Machine-learning estimates (not first-principles results)

Formula & Theory & Remark & Mass density ρ_m [g/cm3] \\
\hline
amorphous Ge64Al36 oxide & ML-r²SCAN+rVV10 & a learned potential made the glass & 3.7 \\
Zr0.47Ba0.33Ti0.2O1.67 glass & ML-r²SCAN+rVV10 & a learned potential made the glass & 5.1 \\
hafnium boron tantalum oxynitride glass (B/(Hf+B+Ta) = 0.29, Ta/(Hf+B+Ta) = 0.05, N/(N+O) = 0.5) & ML-r²SCAN+rVV10 & a learned potential made the glass & 8.4 \\
Hf0.54Te0.23Bi0.16Ba0.07O1.85 glass & ML-r²SCAN+rVV10 & a learned potential made the glass & 7.7 \\
amorphous P68Hf24Ti8 oxide & ML-r²SCAN+rVV10 & a learned potential made the glass & 3.9 \\
amorphous Ta41Al36Hf23 oxide & ML-r²SCAN+rVV10 & a learned potential made the glass & 6.9 \\
amorphous Si58Hf22Li10Ca10 oxide & ML-r²SCAN+rVV10 & a learned potential made the glass & 3.9 \\
hafnium niobium aluminum oxynitride glass (Nb/(Hf+Nb+Al) = 0.39, Al/(Hf+Nb+Al) = 0.17, N/(N+O) = 0.5) & ML-r²SCAN+rVV10 & a learned potential made the glass & 7.2 \\
silicon magnesium boron oxynitride glass (Mg/(Si+Mg+B) = 0.35, B/(Si+Mg+B) = 0.07, N/(N+O) = 0.15) & ML-r²SCAN+rVV10 & a learned potential made the glass & 2.7 \\
Te0.66Hf0.15Al0.1Sn0.09O1.95 glass & ML-r²SCAN+rVV10 & a learned potential made the glass & 5.8 \\
Hf0.86La0.09Zr0.05O1.96 glass & ML-r²SCAN+rVV10 & a learned potential made the glass & 9.0 \\
strontium aluminum boron zirconium oxynitride glass (Al/(Sr+Al+B+Zr) = 0.26, B/(Sr+Al+B+Zr) = 0.12, Zr/(Sr+Al+B+Zr) = 0.09, N/(N+O) = 0.83) & ML-r²SCAN+rVV10 & a learned potential made the glass & 4.0 \\
strontium hafnium oxynitride glass (Hf/(Sr+Hf) = 0.22, N/(N+O) = 0.35) & ML-r²SCAN+rVV10 & a learned potential made the glass & 5.4 \\
amorphous Sn30Te56Se14 & ML-r²SCAN+rVV10 & a learned potential made the glass & 5.8 \\
amorphous Hf51Zn49 oxynitride with 50% N & ML-r²SCAN+rVV10 & a learned potential made the glass & 8.3 \\
amorphous Hf61Nb19La14Sr6 oxide & ML-r²SCAN+rVV10 & a learned potential made the glass & 7.7 \\
amorphous W63Ta22S15 oxide & ML-r²SCAN+rVV10 & a learned potential made the glass & 5.4 \\
amorphous Ta73Sr27 oxide & ML-r²SCAN+rVV10 & a learned potential made the glass & 7.0 \\
Nb0.62Bi0.25B0.13O2.12 glass & ML-r²SCAN+rVV10 & a learned potential made the glass & 5.3 \\
amorphous Fe60Al34Ca6 oxynitride with 41% N & ML-r²SCAN+rVV10 & a learned potential made the glass & 4.3 \\
Ge0.22As0.48S0.3 glass & ML-r²SCAN+rVV10 & a learned potential made the glass & 4.0 \\
non-crystalline Pb21.2Bi16.8Al6.2O55.8 & ML-r²SCAN+rVV10 & a learned potential made the glass & 7.8 \\
La0.56Hf0.23Sc0.12Zr0.09O1.66 glass & ML-r²SCAN+rVV10 & a learned potential made the glass & 6.7 \\
zirconium yttrium oxynitride glass (Y/(Zr+Y) = 0.21, N/(N+O) = 0.24) & ML-r²SCAN+rVV10 & a learned potential made the glass & 5.4 \\